Estimates for ideal, clean interfaces

{"compound": "I4/mmm Pt2Si(101) on P21/m Ir4Si5(001)", "method": "estimated r²SCAN+rVV10", "ideal work of separation (W_sep) [J/m²]": 3.2}